Estimated by a model fitted to DFT

{"compound": "OsAl2 (110) (I4/mmm) covered by TiO2 (101) (P4_2/mnm)", "method": "surrogate r²SCAN+rVV10", "work of separation [J/m²]": 1.71}
{"compound": "P-3m1 Sc2C(0001) on I-42d CuAlTe2(103)", "method": "surrogate r²SCAN+rVV10", "remark": "this method failed a lab check: work of separation", "work of separation [J/m²]": 2}
{"compound": "Cr2AlC (10-10) (P6_3/mmc) covered by HgPo (100) (Fm-3m)", "method": "surrogate r²SCAN+rVV10", "work of separation [J/m²]": 1.42}
{"compound": "Im-3m Mo(110) on P4132 Mo3Al2C(110)", "method": "surrogate r²SCAN+rVV10", "work of separation [J/m²]": 4.47}